ML estimates for known or invented materials (not first-principles results).

trigonal ZnPdSeO6 (P-31c)
functional: ML-r²SCAN
κL (avg., isotopically pure, 300 K, r2SCAN-BTE): 11.0 W/mK

monoclinic C5H4O2S3 (P21/c)
functional: ML-r²SCAN
κL (avg., isotopically pure, 300 K, r2SCAN-BTE): 1.35 W/mK

orthorhombic RbNaLiS7 (Pbca), temperature: 300
functional: ML-r²SCAN
κL (avg., isotopically pure, 300 K, r2SCAN-BTE): 0.41 W/mK

cubic Mg2SiS4 (I-43m), 300 K
functional: ML-r²SCAN
kL (no isotope scattering): 5.5 W/mK

YNbS4 (P2/c), at 300 K
functional: ML-r²SCAN
kL (no isotope scattering): 2.85 W/mK

tetragonal Ba3CdMg4F16 (I4/mmm), 300 K
functional: ML-r²SCAN
kL (no isotope scattering): 1.72 W/mK

trigonal Sr3SiGeO7 (P3m1), 300 K
functional: ML-r²SCAN
kL (no isotope scattering): 2.12 W/mK

rhombohedral Al31RhO48 (R3)
functional: ML-r²SCAN
κL (avg., isotopically pure, 300 K, r2SCAN-BTE): 22.4 W/mK

orthorhombic SrCa3In4O10 (Pmmm), 300 K
functional: ML-r²SCAN
kL (no isotope scattering): 3.12 W/mK

cubic Ca2TiSiO6 (Fm-3m)
functional: ML-r²SCAN
κL (avg., isotopically pure, 300 K, r2SCAN-BTE): 10.6 W/mK

monoclinic Cs2Li2ZrTe4 (C2/m), 300 K
functional: ML-r2SCAN+rVV10
kL (no isotope scattering): 0.98 W/mK

trigonal Li2Ti4O9 (P-3c1)
functional: ML-r²SCAN
κL (avg., isotopically pure, 300 K, r2SCAN-BTE): 4.2 W/mK

monoclinic titanium pyrophosphate (P21), temperature: 300
functional: ML-r²SCAN
κL (avg., isotopically pure, 300 K, r2SCAN-BTE): 2.47 W/mK

monoclinic Ba7Ce2Fe4Te3W3O30 (Cm), 300 K
functional: ML-r²SCAN
kL (no isotope scattering): 1.57 W/mK

LiCaPO4 (Cmcm)
functional: ML-r2SCAN+rVV10
κL (avg., isotopically pure, 300 K, r2SCAN-BTE): 7.7 W/mK

monoclinic YPSe4 (P21/c), 300 K
functional: ML-r²SCAN
kL (no isotope scattering): 0.88 W/mK

Ga2AlSbTe6 (P-1)
functional: ML-r²SCAN
κL (avg., isotopically pure, 300 K, r2SCAN-BTE): 1.01 W/mK

triclinic C10H11FeN4O3S (P-1), temperature: 300
functional: ML-r²SCAN
κL (avg., isotopically pure, 300 K, r2SCAN-BTE): 1.59 W/mK

rhombohedral Zn4Cd2Se3S3 (R3m), 300 K
functional: ML-r²SCAN
kL (no isotope scattering): 7.3 W/mK

monoclinic ordered Ge3As3.5P0.5 (C2), temperature: 300
functional: ML-r2SCAN+rVV10
κL (avg., isotopically pure, 300 K, r2SCAN-BTE): 13.5 W/mK

tetragonal Mg2BeN2 (I4/mmm)
functional: ML-r²SCAN
κL (avg., isotopically pure, 300 K, r2SCAN-BTE): 33 W/mK

Ca2BiScO6 (P21/c), at 300 K
functional: ML-r²SCAN
kL (no isotope scattering): 4.1 W/mK

orthorhombic BiGaO3 (Pna21)
functional: ML-r²SCAN
κL (avg., isotopically pure, 300 K, r2SCAN-BTE): 2.45 W/mK

CaAlBO4 (P4/mmm)
functional: ML-r²SCAN
κL (avg., isotopically pure, 300 K, r2SCAN-BTE): 11.6 W/mK

tetragonal ordered BeTe0.75Se0.25 (I-42m), temperature: 300
functional: ML-r²SCAN
κL (avg., isotopically pure, 300 K, r2SCAN-BTE): 57 W/mK

Pm2Gd2ThO8 (C2/c), at 300 K
functional: ML-r²SCAN
kL (no isotope scattering): 4.9 W/mK

monoclinic Cs3Sr3BAs2P2 (C2/c), 300 K
functional: ML-r2SCAN+rVV10
kL (no isotope scattering): 0.65 W/mK

RuAs2 (P21/c), at 300 K
functional: ML-r²SCAN
kL (no isotope scattering): 29.1 W/mK

Bi3(TeO6)(BO3) (P63), at 300 K
functional: ML-r²SCAN
kL (no isotope scattering): 2.20 W/mK

orthorhombic KGeTaO5 (Cmcm), 300 K
functional: ML-r2SCAN+U
kL (no isotope scattering): 3.3 W/mK

monoclinic Al(SeH)Se (Pm), temperature: 300
functional: ML-r2SCAN+rVV10
κL (avg., isotopically pure, 300 K, r2SCAN-BTE): 6.4 W/mK

orthorhombic Ca2MnP2 (Cmc21), 300 K
functional: ML-r²SCAN
kL (no isotope scattering): 4.0 W/mK